crystal; theory; remark; result
amorphous Ge42Sb6Se52; ML-HSE06; a learned potential made the glass; estimated bandgap without tail states 1.83 eV
a-Ga0.15Si0.11Se0.74; ML-r2SCAN+D3; a learned potential made the glass; estimated bandgap without tail states 1.55 eV
amorphous Si58Y24Ta18 oxide; ML-r2SCAN; a learned potential made the glass; estimated band gap Eg including band-tail states 4.14 eV
a-SrSiTaOxNy (Sr:Si:Ta = 45:35:20, O:N = 75:25); ML-r2SCAN; a learned potential made the glass; estimated band gap Eg including band-tail states 3.08 eV